{"formula": "monoclinic Cs2BaMg2O4", "sg": "C2/m", "xc": "ML-HSE06 hybrid DFT", "estimated band gap E_g [eV]": 3.93}